Approximate values from a learned model for known or invented materials (not calculations)

When Ag(001) on SrF2(110) (fluorite structure) is calculated with ML-r²SCAN+rVV10 (remark: this method failed a lab check), the interfacial work of separation is 0.44 J m⁻².
We ran ML-r²SCAN+D3 on As12Sb14Se74 glass (at.%) (remark: a learned potential made the glass) and found that its predicted band gap excluding tail states is 1.27 eV.
When LuTl6Ni9BiS15 in P21/c is calculated with ML-r2SCAN meta-GGA, the effective mass of a hole (m*h) is 3.3 m₀.
When amorphous Si66La22Ca12 oxide is calculated with ML-r2SCAN meta-GGA (remark: a learned potential made the glass), the DC dielectric constant is 9.0.
We ran ML-r2SCAN meta-GGA on Mn8S3 in C2/m and found that its heat of formation is -0.45 eV/atom.
We ran ML-r2SCAN meta-GGA on amorphous Al57Bi22W12Nb9 oxide (remark: a learned potential made the glass) and found that its DC dielectric constant is 13.5.
When HgAl2Se4 in Fd-3m is calculated with ML-r²SCAN+rVV10, the modulus of rigidity is 26.3 GPa.
We ran ML-r2SCAN meta-GGA on Cd4Be8K3As9 in #4 and found that its bulk modulus B0 is 56 GPa.
When AuMn/a-HfO2, with 7 interfacial O atoms per nm² is calculated with ML-r2SCAN meta-GGA (remark: a learned potential made the glass; this method failed a lab check), the WF_eff is 5.33 eV.
We ran ML-r2SCAN meta-GGA on sodium metaborate in #166 and found that its electron band mass is 0.56 m₀.
We ran ML-r2SCAN meta-GGA on Li3BAl3Si2 in #189 and found that its bare plasma frequency ωpl is 4.13 eV.
We ran ML-r²SCAN+rVV10 on the (010) surface of CuSbS2 in Pnma (from the bulk band edges) and found that its ionization potential is 5.07 eV.
We ran ML-r²SCAN+rVV10 with HSE06 band edges on hexagonal Cd(0001) on top of cubic InP(110) (remark: this method failed a lab check) and found that its n-type barrier height is 0.44 eV.
When Si0.62Al0.38O1.04N0.51 glass is calculated with ML-r²SCAN+rVV10 (remark: a learned potential made the glass), the elastic modulus is 148 GPa.
We ran ML-r2SCAN meta-GGA on SiO2–Y2O3–La2O3 glass (80.2 mol% SiO2, 15.6 mol% Y2O3, 4.2 mol% La2O3) (remark: a learned potential made the glass) and found that its formation energy per atom is -3.20 eV/atom.
When the (1 1 0) facet of Be2CuZn in #225 is calculated with an ML model of the study of adsorption in HSE06 (starting from r²SCAN+rVV10's structures), the energy of adsorption of CO from the Heyd–Scuseria–Ernzerhof (HSE06) functional is -1.04 eV.
We ran ML-r²SCAN with HSE06 band edges on Y on Sb's site in Sr2YSbO6 in Fm-3m (in the growth that favours it most) (remark: further charges may be stable) and found that its defect formation energy E^f for a mid-gap Fermi level is 0.49 eV.
We ran ML-r²SCAN+rVV10 on Nb2O5–TiO2–Ta2O5–BaO glass (60.5 mol% Nb2O5, 23.5 mol% TiO2, 7.6 mol% Ta2O5, 8.4 mol% BaO) (remark: a learned potential made the glass) and found that its mass density (ρ) is 4.60 g cm⁻³.
When the (11-20) facet of SmScO3 in #185 is calculated with ML-r2SCAN meta-GGA (remark: 4f levels left out), the ionization potential is 5.66 eV.
We ran ML-r2SCAN meta-GGA on Sn2Ru2La7 in #44 and found that its bare plasma frequency ωpl is 1.53 eV.
When S on the N site in gallium(III) nitride in #186 (growth conditions giving the lowest defect formation energy) is calculated with ML-r²SCAN with HSE06 band edges (remark: further charges may be stable), the defect formation energy E^f for a mid-gap Fermi level is 0.97 eV.
When cubic PbF2(111) with a hexagonal C(0001) overlayer, fit 3 is calculated with ML-r²SCAN+rVV10 (remark: this method failed a lab check), the interfacial work of separation is 0.30 J m⁻².
When Sr4SnMo3O12 in R-3m is calculated with ML-r2SCAN meta-GGA, the heat of formation is -2.57 eV/atom.
We ran ML-HSE06+SOC on In0.0625Al0.625Ga0.3125Sb/Zn0.1875Cd0.8125Se on CdS0.125Se0.875(001) (remark: this method failed a lab check) and found that its conduction-band edge of Zn0.1875Cd0.8125Se above that of In0.0625Al0.625Ga0.3125Sb is -1.11 eV.